Machine-learning estimates, not calculations

Calculations on a complex of P at a Ga site and a vacant O site in β-Ga2O3 with ML-estimated HSE06 (remark: shallow levels aren't counted) yield a location of ε(+4/+2) above the valence band edge of 2.3 eV.
With ML-estimated r2SCAN, we obtain for the Ag_Ga–V_Ga complex in the -5 charge state in GaN (wurtzite) a migration barrier of 2.06 eV.
Calculations on lithium replacing a zinc atom next to antimony at a zinc site in wurtzite ZnO with ML-estimated HSE06 yield a complex binding energy for total charge +1 of 1.06 eV.
With estimated HSE06, we obtain for the P_Si-Se_C pair in 4H-SiC (P63mc) a neutral-state association energy of 1.01 eV.
With ML-predicted HSE06, we obtain for a H atom at an interstitial site beside Sn substituting for Si in orthorhombic Si2N2O a binding energy for Sn_Si(0) + H_i(+1) → Sn_Si–H_i(+1) of 0.33 eV.
Calculations on the O_Te-V_Te pair in zinc-blende ZnTe with ML-estimated HSE06 yield a binding energy (positive if they attract) (O_Te(0) + v_Te(0) → O_Te–v_Te(0)) of 0.42 eV.
Calculations on interstitial Li and As substituting for O side by side in hexagonal La2O3 (P-3m1) with ML-estimated HSE06 (remark: shallow levels aren't counted) yield a +2/+1 level relative to the VBM of 2.4 eV.
With surrogate HSE06, we obtain for the Fe_Be-Sc_Be pair in wurtzite BeO (remark: shallow levels aren't counted) a transition level below conduction band (+2/+1) of 6.88 eV.
Calculations on a nearest-neighbor pair of a C interstitial and Ca substituting for In in bixbyite In2O3 with ML-HSE06 yield a binding energy (positive if they attract) (between neutral defects) of 2.95 eV.
Calculations on one Li atom in an interstitial position and an interstitial Na atom on neighbouring sites in alpha-quartz SiO2 with surrogate HSE06 yield a pair binding energy for a Fermi level at mid-gap of -1.1 eV.
Calculations on the K_i defect in the first coordination shell of substitutional F on the S site in 2H-MoS2 (P63/mmc) with ML-estimated HSE06 yield an energy released by the reaction F_S(+1) + K_i(+1) → F_S–K_i(+2) of -0.26 eV.
Calculations on the nearest-neighbour pair of Sn on the Si sublattice and one Zn atom in place of a host Si atom in beta-Si3N4 (P63/m) with ML-predicted HSE06 yield a charge-conserving binding energy for Sn_Si(-2) + Zn_Si(-2) → Sn_Si–Zn_Si(-4) of -1.47 eV.
Calculations on the La_N-V_N pair in TaN (WC-type) with ML-predicted r2SCAN yield a hopping barrier for long-range diffusion of 4.8 eV.
With estimated r2SCAN, we obtain for migration of interstitial P in YOF (R-3m) (rhombohedral, charge +1) a kinetic barrier to long-range diffusion of 1.16 eV.
Calculations on the As_C-Cr_i complex in diamond with ML-HSE06 yield a binding energy of the neutral pair of 3.1 eV.
With ML-predicted HSE06, we obtain for interstitial Cr next to interstitial Na in silicon a binding energy with the Fermi level at the conduction band's bottom of 0.3 eV.
Calculations on a nearest-neighbor pair of Sn at an Al site and Si on the La site in rhombohedral perovskite LaAlO3 with ML-HSE06 (remark: shallow levels aren't counted) yield a 0/-1 thermodynamic level below the CBM of 0.47 eV.
With ML-predicted HSE06, we obtain for Ga on Al's site next to Sn on Al's site in α-Al2O3 (R-3c) (remark: shallow levels aren't counted) a E_C − ε(+1/-1) of 2.34 eV.
With ML-estimated HSE06, we obtain for Ca occupying one Ga site adjacent to a single In atom replacing Ga in zinc-blende GaP (F-43m) a complex binding energy for total charge -1 of -0.04 eV.
Calculations on interstitial vanadium complexed with a Si-on-Sn substitution in tetragonal rutile tin dioxide with ML-HSE06 hybrid DFT (remark: shallow levels aren't counted) yield a (2+/3+) CTL above the VBM of 2.14 eV.
Calculations on a single Li atom replacing W paired with Ba at a site normally held by W at nearest-neighbour distance in 2H-WSe2 (P63/mmc) with ML-predicted HSE06 (remark: shallow levels aren't counted) yield a transition level above valence band (-2/-3) of 1.3 eV.
With ML-estimated r2SCAN, we obtain for the +3 state of diffusing Ga interstitials in ZrO2 (tetragonal) a migration enthalpy of 1.92 eV.
Calculations on the interstitial Au atom in charge state -1 in BAs (zinc-blende) with surrogate HSE06 yield a migration barrier of 1.31 eV.
With ML-estimated HSE06, we obtain for Li on the Hf sublattice adjacent to a single Mg atom replacing Hf in monoclinic HfO2 (P21/c) a fixed-charge binding energy (q = -5) of -1.08 eV.
With surrogate HSE06, we obtain for an extra Li atom between lattice sites directly beside an interstitial Li atom in germanium a binding energy of the pair in charge state 0 of 0 eV.
Calculations on Br atom at an interstitial site in the -1 charge state in LiTaO3 (R3c) (rhombohedral) with surrogate HSE06 yield a migration barrier of 1.04 eV.
Calculations on the Cl_N-Y_Al complex in wurtzite AlN with ML-estimated HSE06 (remark: shallow levels aren't counted) yield a transition level above valence band (+1/0) of 4.81 eV.
With ML-estimated HSE06, we obtain for a Si vacancy beside Ta on the Ge site in zinc-blende SiGe (F-43m) (an ordered alloy) (remark: shallow levels aren't counted) a location of ε(-1/-2) above the valence band edge of 0.83 eV.
Calculations on As replacing a Ca atom next to O substituting for F in CaF2 (Fm-3m) with ML-predicted HSE06 (remark: shallow levels aren't counted) yield a location of ε(+3/+2) above the valence band edge of 1.24 eV.
With ML-estimated HSE06, we obtain for F replacing an As atom next to interstitial Fe in zinc-blende GaAs (F-43m) a binding energy (positive if they attract) (F_As(0) + Fe_i(0) → F_As–Fe_i(0)) of 0.82 eV.
With estimated HSE06, we obtain for Y on Ti's site next to interstitial Na in anatase TiO2 (remark: shallow levels aren't counted) a +2/+1 charge-state transition energy above the VBM of 0.85 eV.
Calculations on substitutional Re on the B site as a nearest neighbour of S substituting for N in h-BN (P63/mmc) with ML-estimated HSE06 yield a binding energy of the neutral pair of 2.62 eV.